Estimates, from a fitted model

# ML-estimated lattice constant a [Å]; ML-estimated point of fusion [K]
CsCu2Ni2F9 (R-3m): 6.74 1151
AuCo2Sn (Fm-3m): 5.803 1292
SrCe(BO3)2 (R-3): 6.95 1619
Mn3SiC (I4/mcm): 5.518 1551
Fe1.8Cu0.06Ni0.87Mg0.27P (I-4): 10.63 1310
MgGa0.99Al0.01Au2 (P63/mmc): 4.412 1045
Zr5Al2.3Si0.7 (P63/mcm): 8.46 1975
Ni0.98Fe0.02F2 (P42/mnm): 4.742 1532
Ba2MnFeO4.78F1.22 (P4/mmm): 4.311 1685
PrAgAu2 (P4/mmm): 4.782 1333
KPt3O4 (Pm-3n): 6.69 1530
CsRb2CoF6 (Fm-3m): 9.15 989
BrSTm (R-3m): 4.094 1594
CaAl2Au4 (I4/mmm): 7.80 1265
NaK2Si5O12 (Ia-3d): 9.94 1310
Y0.1Lu0.9MnO3 (P63cm): 6.48 2152
Ta3InN (Pm-3m): 3.917 2087
B26Pd8F9 (P4/mbm): 4.901 1289
Nb0.92Sb0.08O2 (P42/mnm): 5.903 1836
CaS2 (I4/mmm): 5.511 1402
Zr0.01Ge0.99O2 (P42/mnm): 4.441 1692
V2.3Ga1.7 (Im-3m): 9.81 1536
CeMgSn2 (I-42m): 6.53 1323
ZnNi2Se3 (P-3m1): 4.368 1198
LiMgAlIr (F-43m): 6.37 1537
Au0.36Pd0.64 (Fm-3m): 4.131 1582
Sr3SiN3 (R-3): 9.70 1571
Mn3Sc6Si6O5 (P-4): 8.43 1801
HgO4Pr2 (Fd-3m): 7.20 1788
YbB2Rh3 (P6/mmm): 5.571 2085
IrCdTe (P213): 6.76 1381
Yb2CuO4 (I4/mmm): 3.688 1957